Learned estimates of DFT results for real and hypothetical materials:

La$_{2}$Ag$_{2}$Bi$_{2}$Se$_{3}$S$_{3}$F$_{2}$ (C2/c) by ML-DFT-r2SCAN → formation energy per atom including spin-orbit coupling -1.58 eV atom⁻¹
InGaP (In content 18.75%)/aluminum phosphide interface grown on In$_{0.3125}$Ga$_{0.6875}$As(110) by ML-HSE06+SOC → estimated band gap of In$_{0.1875}$Ga$_{0.8125}$P 1.25 eV
Ca$_{2}$AsTaS$_{6}$ (P2$_{1}$/c) by ML-r2SCAN+U shifted to the HSE06 gap → estimated blueshift of the absorption onset from the bandgap 0.219 eV
Sc$_{2}$NiWO$_{7}$ (P3m1) by ML-DFT-r2SCAN → in-plane (ab) electron effective mass 3.2 m_0
Ba$_{5}$MgCu$_{4}$ (P4/mmm) by ML-DFT-r2SCAN → lowest free-carrier plasma energy 3.51 eV
Sb$_{3}$N$_{5}$ (P2$_{1}$/c) by ML-DFT-r2SCAN → Froehlich coupling parameter of the electron polaron 0.92
Pr$_{2}$Na$_{2}$Ti$_{3}$O$_{10}$ (I4/mmm) by ML-DFT-r2SCAN (remark: 4f levels left out) → estimated volume deformation potential of the minimum direct band gap -0.96 eV
In4Y2O (I4/mmm) by ML-DFT-r2SCAN → calculated density 6.61 g/cc
InGa$_{2}$As$_{3}$ (Cc), nickel substituting for gallium (Ni$_{\mathrm{Ga}}$) by ML-r2SCAN+rVV10, against HSE06's band edges → deepest defect transition level, from the nearer of the VBM and CBM 0.283 eV
Mg$_{4}$Ni$_{2}$MnO$_{8}$ (I4/mmm) by ML-r2SCAN+U → Young's modulus (Y) 279 GPa
Ba$_{12}$Dy$_{2}$Fe$_{6}$Si$_{3}$Te$_{14}$ (P4/mmm) by ML-DFT-r2SCAN → volume per atom 33.0 Å³/atom
PrTa2Nb3Hg4 (Fmm2) by ML-DFT-r2SCAN → calculated density 12.6 g/cc
orthorhombic LaAsTe(001) on top of tetragonal Zr$_{3}$GeO$_{8}$(101) by ML-r2SCAN+rVV10 → interface dipole 0.62 eV
Na$_{2}$CdPoTe$_{4}$ (I-42m) by ML-DFT-r2SCAN → estimated E$_{g}$^dir 1.00 eV
CdAsSb (I2$_{1}$2$_{1}$2$_{1}$) by ML-DFT-r2SCAN → effective longitudinal optical phonon frequency 14.0 meV
Tl$_{5}$Br$_{6}$Cl$_{5}$F$_{4}$ (P2$_{1}$) by ML-DFT-r2SCAN → E$_{g}$ (r2SCAN, no SOC) 1.42 eV